the orthorhombic perovskite-type LaScO$_{3}$ (010)–Tl (0001) interface was studied in ML-r2SCAN+rVV10 with HSE06 band edges, where its Schottky barrier to the conduction band equals 2.65 eV.
a-Al$_{2}$O$_{3}$ with a crystalline MoTiN$_{2}$ overlayer, interfacial oxygen 7 nm⁻² was studied in ML-r2SCAN (remark: a learned potential made the glass), where its work of separation W$_{sep}$ without relaxation equals 3.33 J/m2.
Within ML-r2SCAN, quasi-harmonic to first order, Ra$_{4}$ThMo$_{2}$O$_{12}$ (radium thorium molybdenum oxide) (space group P2$_{1}$, #4) is found to have an average linear CTE at room temperature (r2SCAN) of 12.3 ppm/K.
CaI$_{2}$ (0001) (P$\bar{3}$m1) grown on Ta$_{3}$N$_{5}$ (001) (Cmcm) was studied in ML-r2SCAN+rVV10 (remark: this method failed a lab check), where its work of separation W$_{sep}$ equals 0.31 J/m2.
Calcium at the lithium position in CsLiSiS3 (space group P4/mcc) was studied in an ML model of the study of a defect (r2SCAN, against HSE06's band edges) (remark: further charges may be stable), where its ΔH$_{f}$ of the defect at E$_{F}$ = E$_{VBM}$ + E$_{g}$/2 in its most favorable growth limit equals 1.07 eV.
The (112) facet of BaCa$_{2}$(HfO$_{3}$)$_{2}$F$_{2}$ (space group Cmcm, #63) (from the bulk band edges) was studied in ML-HSE06, where its E$_{vac}$ − E$_{VBM}$ equals 6.16 eV.
Within ML-r2SCAN, AlFeSb2 (space group P2/m) (remark: without LO-TO splitting) is found to have a highest phonon wavenumber at q = 0 (without LO–TO splitting) of 318 cm-1.
Within ML-r2SCAN, YbNiSn (space group P63/mcm) is found to have a plasma frequency ω$_{p}$ of 3.19 eV.
Vanadium vacancy (v$_\text{V}$) diffusion in V$_{2}$SiO$_{6}$ (space group P2$_{1}$/c, #14) (ion charge: 3, path: the easiest) was studied in ML-r2SCAN+U on a learned potential's paths, where its migration barrier equals 2.50 eV.
Within ML-r2SCAN, Sm$_{2}$CoGe$_{2}$ (samarium cobalt germanide) (space group C2/m, #12) is found to have a modulus of elasticity in shear of 53 GPa.
CsBi$_{2}$F$_{7}$ (cesium bismuth fluoride) (space group Cmmm, #65) was studied in ML-r2SCAN, where its electron effective mass m* equals 0.77 m_e.
Within ML-r2SCAN, a single Te ↔ Pd site swap in Mg$_{2}$InBiTe$_{3}$Pd$_{4}$ (space group P$\bar{6}$m2, #187) (charge: 0) is found to have a ΔE for site exchange of a nearby atom pair of 1.72 eV.